| compound | space group | system | method | remark | (-1/0) charge transition level above the VBM [eV] |
|---|---|---|---|---|---|
| GeSe$_{2}$ | Fdd2 | Cu substituting for Ge ($\mathrm{Cu_{Ge}}$) | ML-DFT-HSE06 | further charges may be stable | 0.85 |